Estimated by a model fitted to DFT

According to surrogate HSE06, Si at a site normally held by Ga paired with a single Mn interstitial at nearest-neighbour distance in wurtzite GaN (P63mc) has a binding energy with pair and constituents neutral of 0.14 eV.